Estimates for ideal, clean interfaces

compound  functional  remark  interfacial work of separation [J m-2]
trigonal PtSe2(0001) grown on trigonal MgAl2C2(0001)  surrogate r2SCAN+rVV10  this method failed a lab check: work of separation  0.7
orthorhombic TiSi(210) grown on orthorhombic Pb3O4(100)  surrogate r2SCAN+rVV10  this method failed a lab check: work of separation  2.7
cubic V3Sn(110) grown on hexagonal YSi2(10-10)  surrogate r2SCAN+rVV10  -  5
orthorhombic PtSi(011) grown on cubic Ac(111)  surrogate r2SCAN+rVV10  -  2.8
W(110)–Ta2Si(112) (CuAl2 type) interface  surrogate r2SCAN+rVV10  this method has passed no lab check, and failed one on pairs that react  4.8
Cmcm ZrSi2(021) on Fd-3m LiZn(111)  surrogate r2SCAN+rVV10  -  1.7
Fd-3m NdMg2(111) on Fm-3m ScB12(111)  surrogate r2SCAN+rVV10  -  3.9
Cmcm ZrGe2(001) on Pm-3m TmMg(100)  surrogate r2SCAN+rVV10  -  2.7
tetragonal Ga2Te5(100) grown on rhombohedral RbTmS2(0001)  surrogate r2SCAN+rVV10  -  0.3
tetragonal RuO2(110) grown on orthorhombic Cs2P3(111)  surrogate r2SCAN+rVV10  this method failed a lab check: work of separation  0.8
cubic BaSnO3(110) grown on cubic CsPbF3(110)  surrogate r2SCAN+rVV10  -  1.2
Sr(111)–Ti-terminated Ti3SiC2(0001) (312 MAX type) interface  surrogate r2SCAN+rVV10  this method has passed no lab check, and failed one on pairs that react  1.8
Pa-3 ZnSe2(100) on P42/mnm MgH2(110)  surrogate r2SCAN+rVV10  -  0.5
tetragonal AuI(001) grown on tetragonal SrWO4(001)  surrogate r2SCAN+rVV10  -  0.2
tetragonal Pt2Si(112) grown on orthorhombic Bi2S3(100)  surrogate r2SCAN+rVV10  this method failed a lab check: work of separation  0.9
Pm-3m ScPt3(100) on R-3m CaGa2As2(10-14)  surrogate r2SCAN+rVV10  this method failed a lab check: work of separation  2.1
cubic Nb(111) grown on cubic LuPd(111)  surrogate r2SCAN+rVV10  -  3.8
I4/m Ti4O5(101) on Pm-3m RuAl(110)  surrogate r2SCAN+rVV10  -  4.2
Zn(0001)–AlF3(10−10) (rhombohedral trifluoride type) interface  surrogate r2SCAN+rVV10  this method failed a lab check: a work of adhesion's change between two substrates  0.2
cubic TbHg(100) grown on orthorhombic CaTiO3(010)  surrogate r2SCAN+rVV10  this method failed a lab check: work of separation  2.8
cubic Cu(110) grown on cubic HfB12(100)  surrogate r2SCAN+rVV10  -  3.3
cubic TaIr3(100) grown on tetragonal CuAu(001)  surrogate r2SCAN+rVV10  -  4.8
cubic TbAs(100) grown on cubic GaAs(110)  surrogate r2SCAN+rVV10  this method failed a lab check: work of separation  0.6
P-3m1 Sc2C(0001) on I4/mmm Ba2SnO4(001)  surrogate r2SCAN+rVV10  this method failed a lab check: work of separation  1.3